Machine-learning estimates for possibly hypothetical materials (not calculations).

ML-r2SCAN+rVV10 predicts that the (010) face of Ag2PbGeSe4 (I222) has a surface energy of 0.3 J/m2.